At the ML-DFT-r2SCAN level, tetragonal lanthanum cobalt platinum arsenide (La2CoPt3As4) in P-4m2 shows a highest plasma frequency of 3.3 eV.
At the ML-DFT-r2SCAN level, tetragonal intermetallic CrGa12 in I4/mmm shows a highest plasma frequency of 5.7 eV.